ML-r2SCAN+rVV10 gives the Y₆RhAs₂(112̄1) surface [P6̄2m, #189] a work function of 3.19 eV.